Pb8AgCs7 [Pa-3, No. 205]
functional: ML-r2SCAN
r2SCAN band gap without spin-orbit coupling: 1.05 eV

Ag3AlCa4 [Pmm2, No. 25]
functional: ML-r2SCAN
worst-axis resistivity scaling figure of merit ρ0 × λ: 28.7 ×10⁻¹⁶ Ω m²